Values estimated by a neural network for known or invented materials.

potassium strontium gadolinium oxide (K3SrGd9O14) (space group R3m, No. 160) by ML-r2SCAN meta-GGA (remark: without LO-TO splitting) → top zone-centre optical mode 524 cm^-1
KYMg2Tl2S6 (space group P1, No. 1) by ML-HSE06 hybrid DFT (remark: without LO-TO splitting) → top zone-centre optical mode 367 cm^-1
GeBr2 (space group P212121) by ML-r2SCAN+rVV10 (remark: without LO-TO splitting) → top zone-centre optical mode 225 cm^-1
PbTi2Si2O(PO4)6 (space group R-3, No. 148) by ML-r2SCAN+U (remark: without LO-TO splitting) → top zone-centre optical mode 1305 cm^-1
cadmium tin fluoride (CdSnF6) (space group P2/m, No. 10) by ML-PBEsol+U (remark: without LO-TO splitting) → top zone-centre optical mode 616 cm^-1
La2AlN3 (space group P-3) by ML-r2SCAN meta-GGA (remark: without LO-TO splitting) → top zone-centre optical mode 748 cm^-1
Y-Zn compound YZn11 (space group P6/m, No. 175) by ML-r2SCAN meta-GGA (remark: without LO-TO splitting) → top zone-centre optical mode 235 cm^-1
Cs5As2Cl12 (space group R-3m, No. 166) by ML-r2SCAN+rVV10 (remark: without LO-TO splitting) → top zone-centre optical mode 292 cm^-1